Surrogate-model predictions

Task: estimate the ML-r²SCAN+rVV10 result for monoclinic Nb<sub>2</sub>Se<sub>3</sub>(10-1) covered by Chevrel-phase Mo<sub>3</sub>Te<sub>4</sub>(10-11).
Answer: separation work 0.38 J/m2

Q: What does ML-r²SCAN+rVV10 give for fluorite ThO<sub>2</sub>(110) covered by WC-type ZrTe(11-20) (remark: this method failed a lab check: work of separation)?
A: The separation work is 0.88 J/m2.

Task: estimate the ML-r²SCAN+rVV10 result for tetragonal CuGaSe<sub>2</sub>(101) covered by tetragonal TeO<sub>2</sub>(110).
Answer: separation work 0.64 J/m2

Q: What does ML-r²SCAN+rVV10 give for brownmillerite Ba<sub>2</sub>In<sub>2</sub>O<sub>5</sub>(100) covered by hexagonal Nd(0001) (remark: this method failed a lab check: work of separation)?
A: The separation work is 3.69 J/m2.

Q: What does ML-r²SCAN+rVV10 give for tetragonal Nb<sub>3</sub>Si(100) covered by CsCl-type YbIn(110)?
A: The separation work is 2.32 J/m2.

Q: What does ML-r²SCAN+rVV10 give for orthorhombic ZrGe<sub>2</sub>(001) covered by tetragonal TiAl(101)?
A: The separation work is 2.89 J/m2.

Q: What does ML-r²SCAN+rVV10 give for bcc W(110) covered by fcc Pd(110)?
A: The separation work is 5.17 J/m2.

Task: estimate the ML-r²SCAN+rVV10 result for orthorhombic Sb<sub>2</sub>S<sub>3</sub>(101) covered by antifluorite Ir<sub>2</sub>P(110) (remark: this method failed a lab check: work of separation).
Answer: separation work 1.41 J/m2

Q: What does ML-r²SCAN+rVV10 give for the Ti-terminated Ti<sub>2</sub>SnC(0001)–Co(0001) interface (remark: this method has passed no lab check, and failed one on pairs that react)?
A: The ideal work of separation (W<sub>sep</sub>) is 4.88 J/m2.

Task: estimate the ML-r²SCAN+rVV10 result for trigonal Ti<sub>2</sub>O(0001) covered by rhombohedral Ti<sub>8</sub>C<sub>5</sub>(0001).
Answer: separation work 5.78 J/m2

Task: estimate the ML-r²SCAN+rVV10 result for orthorhombic Nb<sub>3</sub>B<sub>4</sub>(001) covered by cubic Ir(100).
Answer: separation work 5.85 J/m2

Q: What does ML-r²SCAN+rVV10 give for orthorhombic V<sub>6</sub>Si<sub>5</sub>(011) covered by hcp Lu(0001)?
A: The separation work is 3.53 J/m2.